Read every value below as a machine-learned estimate of what the stated method would give, not as a calculation or measurement. Some random noise has been added.

The relaxed interfacial work of separation obtained with estimated DFT-r2SCAN for Rh (001) deposited over a sheet density of 8.6e14 N atoms per cm² on Ti2N (111) (remark: not checked against measurements) is 2.0 J/m2.
For the Cu (001)/W2C (111) stack with 1.2e15 N atoms per square centimetre between the layers (remark: this method has passed no lab check, and failed one on pairs that react), we find the estimated r²SCAN+rVV10 relaxed separation work to be 2.31 J/m2.
If you need the relaxed adhesion energy (work per area to split the interface, minimized over which surface keeps the impurity) for Ru (0001) on C54-type TiSi2 (010) with C at 8.6 atoms per nm² between them (remark: this method has passed no lab check, and failed one on pairs that react), estimated r²SCAN+rVV10 gives 4.61 J/m2.
Evaluating the separation energy per unit area (after relaxation, impurity kept on the side that minimizes the energy) for Ir (111) on MoB2 (01-12) with Cl impurities at 1.0e15 cm⁻² trapped beneath the film (remark: not checked against measurements) with estimated DFT-r2SCAN gives 0.3 J/m2.
In this work, the interfacial work of separation for the Nb (110)/HfN (110) boundary decorated with O at a dose of 1.1e15 cm^-2 (remark: this method has passed no lab check, and failed one on pairs that react) at the estimated r²SCAN+rVV10 level is about 2.67 J/m2.
The value we adopt for the estimated DFT-r2SCAN relaxed interfacial work of separation of the Mo (110)/tetragonal zirconia-type HfO2 (101) junction incorporating 11.9 Zr atoms per square nanometre (remark: not checked against measurements) is about 1.64 J/m2.
For CuPd (110) in contact with WO3 (010) across an interface containing C at 5.4 atoms per nm² (remark: this method failed a lab check: a work of adhesion's change between two substrates), we find the estimated r²SCAN+rVV10 relaxed separation work to be about 1.02 J/m2.
